Machine-learning estimates (not calculations)

At the ML-r2SCAN+rVV10 level, a-La₀.₄₈C₀.₃₄H₀.₁₈ (density 2.741 g/cm³) (remark: a learned potential made the glass) shows an energy of formation from the elements of -0.16 eV/atom.

According to ML-r2SCAN+rVV10, a-Al₀.₀₇Si₀.₅₉P₀.₂₉H₀.₀₅ (density 2.279 g/cm³) (remark: a learned potential made the glass) has an energy of formation from the elements of 0.05 eV/atom.

At the ML-r2SCAN+rVV10 level, a-Ti₀.₇Ge₀.₁₇La₀.₁₃O₁.₉₃₅ (remark: a learned potential made the glass) shows an energy of formation from the elements of -3.12 eV/atom.

At the ML-r2SCAN+rVV10 level, amorphous Zn41Ga32Si27 oxide (remark: a learned potential made the glass) shows an energy of formation from the elements of -2.17 eV/atom.

According to ML-r²SCAN, amorphous Cr69B27Al4 (remark: a learned potential made the glass) has an energy of formation from the elements of 0.18 eV/atom.

At the ML-r2SCAN+rVV10 level, a-Sb₀.₂₈Te₀.₁Se₀.₃₆S₀.₂₆ (remark: a learned potential made the glass) shows an energy of formation from the elements of -0.09 eV/atom.

According to ML-r2SCAN+rVV10, amorphous Si49Pb32Se19 oxide (remark: a learned potential made the glass) has an energy of formation from the elements of -2.16 eV/atom.

According to ML-r2SCAN+rVV10, a-Ge₀.₀₅Sb₀.₂S₀.₇₅ (remark: a learned potential made the glass) has an energy of formation from the elements of -0.08 eV/atom.

According to ML-r2SCAN+rVV10, a-Mg₀.₉Nb₀.₁O₁.₁₅ (remark: a learned potential made the glass) has an energy of formation from the elements of -2.88 eV/atom.

According to ML-r2SCAN+rVV10, amorphous K72Al15N13 oxide (remark: a learned potential made the glass) has an energy of formation from the elements of -2.13 eV/atom.

At the ML-r2SCAN+rVV10 level, a-Ag₀.₀₄Sb₀.₆₆Se₀.₃ (remark: a learned potential made the glass) shows an energy of formation from the elements of 0.00 eV/atom.

According to ML-r2SCAN+rVV10, a-P₀.₅₆B₀.₃₈Ge₀.₀₆O₂.₀₉ (remark: a learned potential made the glass) has an energy of formation from the elements of -2.32 eV/atom.

At the ML-r2SCAN+rVV10 level, a-Ti₀.₈₃W₀.₁₇O₂.₁₇ (remark: a learned potential made the glass) shows an energy of formation from the elements of -3.06 eV/atom.

At the ML-r²SCAN level, amorphous W28Ni39P17B16 (remark: a learned potential made the glass) shows an energy of formation from the elements of -0.11 eV/atom.

At the ML-r2SCAN+rVV10 level, amorphous N33Sc59H8 at 2.984 g/cm³ (remark: a learned potential made the glass) shows an energy of formation from the elements of -1.00 eV/atom.

According to ML-r2SCAN+rVV10, a-GaInOx (Ga:In = 55:45) (remark: a learned potential made the glass) has an energy of formation from the elements of -1.91 eV/atom.